Properties predicted by machine learning for materials that may not exist (not simulated directly)

- Cu(111) on Si2N2O(110) (sinoite structure): ML-r2SCAN+rVV10 (remark: this method failed a lab check) work of separation 1.6 J/m²
- gold, dilute Ag solute: ML-DFT-r2SCAN heat of solution from its element -0.2 eV
- tetragonal Li<sub>6</sub>CdSe<sub>4</sub> [P-42m]: ML-DFT-HSE06 estimated band gap 3.2 eV
- MnPt (001)/Ru (10-10) stack: ML-r2SCAN+rVV10 (remark: this method failed a lab check) work of separation 4.8 J/m²
- K13Ca6La3Pa2Se22 [P1]: ML-r2SCAN+rVV10 estimated band gap 1.9 eV
- 1L ZrS<sub>3</sub>/Cu (100): ML-r2SCAN+rVV10 with HSE06 band edges (remark: this method failed a lab check) electron barrier 0.2 eV
- trigonal SrSc<sub>2</sub>MgPt<sub>2</sub> [P-3m1]: ML-DFT-r2SCAN bulk modulus 68 GPa
- Na2NpF7 [C2/c]: ML-DFT-r2SCAN (remark: without LO-TO splitting) highest zone-center phonon frequency 563 cm-1
- K2HfMn3Te2O12 [I-4m2]: ML-r2SCAN+U mean electron effective mass 0.5 m_e
- amorphous Si54B23La13Y10 oxide: ML-r2SCAN with HSE06's shift (remark: a learned potential made the glass; this method failed a lab check) estimated Tauc gap 6.6 eV
- amorphous As96Al4 oxynitride with 10% N: ML-DFT-r2SCAN (remark: a learned potential made the glass) formation energy -1.7 eV/atom
- KNbO3/Sr0.5Pb0.5HfO3 on NdScO3(001): an ML model of a dielectric-dependent hybrid + spin-orbit coupling (remark: this method failed a lab check) electron barrier from the first layer into the second 2.0 eV
- hexagonal Ni<sub>3</sub>In<sub>2</sub>Al [P6/mmm]: ML-DFT-r2SCAN bulk modulus 126 GPa
- bilayer TiPSe3: ML-r2SCAN+rVV10 (remark: this method failed a lab check) work of separation 0.28 J/m²
- rhombohedral In<sub>2</sub>Ti<sub>5</sub>C<sub>3</sub> [R-3m], (01-15)-oriented surface: ML-DFT-PBEsol work function 3.8 eV
- Mn4Ga2Co7Ni [P4/nmm], Mn migration by the vacancy mechanism, path: the easiest: ML-r2SCAN on a learned potential's paths migration barrier 1.9 eV